{"compound": "GaN with an amorphous SrO overlayer", "method": "ML-r2SCAN with hybrid band edges", "remark": "a learned potential made the glass; this method failed a lab check", "ΔE_c (SrO minus GaN) [eV]": 0.91}
{"compound": "amorphous Sc0.6Si0.4O1.46N0.16 on 4H-SiC", "method": "ML-r2SCAN with hybrid band edges", "remark": "a learned potential made the glass; this method failed a lab check", "ΔE_c (Sc₀.₆Si₀.₄O₁.₄₆N₀.₁₆ minus 4H-SiC) [eV]": 1.44}
{"compound": "4H-SiC with an amorphous Zn₀.₆Y₀.₄O₁.₂ overlayer", "method": "ML-r2SCAN with hybrid band edges", "remark": "a learned potential made the glass; this method failed a lab check", "ΔE_c (Zn₀.₆Y₀.₄O₁.₂ minus 4H-SiC) [eV]": -1.13}
{"compound": "Ge with an amorphous Zr₀.₇Si₀.₃O₂ overlayer", "method": "ML-r2SCAN with hybrid band edges, after melting in r2SCAN", "remark": "this method failed a lab check", "ΔE_c (Zr₀.₇Si₀.₃O₂ minus Ge) [eV]": 2.61}
{"compound": "amorphous Mg0.6Zr0.4O1.4 on Si", "method": "ML-r2SCAN with hybrid band edges", "remark": "a learned potential made the glass; this method failed a lab check", "ΔE_c (Mg₀.₆Zr₀.₄O₁.₄ minus Si) [eV]": 1.59}
{"compound": "GaN with an amorphous Al₀.₈Ga₀.₂O₁.₀₉N₀.₂₇ overlayer", "method": "ML-r2SCAN with hybrid band edges", "remark": "a learned potential made the glass; this method failed a lab check", "ΔE_c (Al₀.₈Ga₀.₂O₁.₀₉N₀.₂₇ minus GaN) [eV]": 1.65}
{"compound": "InSb with an amorphous Dy₀.₇Ge₀.₃O₁.₄₁N₀.₁₆ overlayer", "method": "ML-r2SCAN with hybrid band edges", "remark": "a learned potential made the glass; this method failed a lab check; 4f levels left out", "ΔE_c (Dy₀.₇Ge₀.₃O₁.₄₁N₀.₁₆ minus InSb) [eV]": 2.75}
{"compound": "Ge with an amorphous Zr₀.₈Si₀.₂O₁.₇₁N₀.₁₉ overlayer", "method": "ML-r2SCAN with hybrid band edges", "remark": "a learned potential made the glass; this method failed a lab check", "ΔE_c (Zr₀.₈Si₀.₂O₁.₇₁N₀.₁₉ minus Ge) [eV]": 2.13}